Estimates, from a fitted model

Columns: ML-estimated Debye temperature [K]; ML-estimated linear thermal expansion coefficient [10⁻⁶ K⁻¹]; ML-estimated shear modulus μ [GPa]; ML-estimated thermal conductivity [W/m·K]
Pd0.1Rh0.9: 440, 8.9, 127, 110
Eu0.8Ca0.2O: 364, 15.2, 58, 2.4
Al8Sr3BaO16: 497, 8.9, 52, 2.6
BiSrSeSO: 204, 16.5, 25.6, 1.0
La3Fe5O12: 460, 8.6, 59, 4.3
Zr4EuAs12: 319, 11.2, 55, 3.1
Fe2Sn2Cu3: 271, 17.6, 39.3, 17
Mn3Si0.15P0.85: 434, 17.5, 72, 3.0
Rb6Mn0.92Cd0.08S4: 176, 26.5, 9.5, 1.0
K0.01Rb0.99Bi2: 123, 25.7, 10.9, 16
IrP: 344, 8.6, 95, 18
Re0.7Mo0.3: 357, 6.9, 131, 19
Ru2YB2: 386, 7.0, 66, 25
Bi4FeS6O (space group #186): 202, 13.0, 22.8, 0.9
CrNbTiN3: 673, 8.2, 154, 11
Na2Tm2CeP2O11: 437, 8.4, 49.1, 2.8
Hg2Cs2H2I4Cl2O: 90.4, 31.0, 4.94, 0.27
SrAuGe3: 258, 16.4, 29.6, 28
Fe2.8Pd0.2Sn: 307, 14.9, 47.2, 12
DyRuSn: 268, 11.1, 53, 7.3
Mn2.15Ir4.95Pt0.05B2: 298, 9.3, 108, 11
Ta5Eu3Ba6As3S17: 231, 13.1, 29.1, 0.9
La3V: 150, 9.5, 15.1, 4.2
Ba0.85Ir4Ge0.04As11.96: 304, 8.3, 71, 4.5